Estimated by a model fitted to DFT

estimated HSE06 run on quartz-type GeO2, single F atom replacing O immediately neighbouring one C atom in place of a host O atom finished: binding energy of the complex formed via C_O(0) + F_O(-1) → C_O–F_O(-1) = 2.83 eV
ML-estimated HSE06 run on polar orthorhombic HfO2, interstitial Fe atom adjacent to one Sc atom in place of a host Hf atom finished: defect-pair binding energy for Sc_Hf(-1) + Fe_i(+3) → Sc_Hf–Fe_i(+2) = 0.96 eV
ML-HSE06 run on diamond (C), nearest-neighbor pair of an oxygen atom at an interstitial site and a beryllium atom occupying a carbon site finished: fixed-charge binding energy for Be_C(-2) + O_i(0) → Be_C–O_i(-2) = 0.71 eV
ML-HSE06 run on wurtzite GaN, interstitial F next to interstitial N finished: binding energy (positive if they attract) (F_i(-1) + N_i(-1) → F_i–N_i(-2)) = 0.16 eV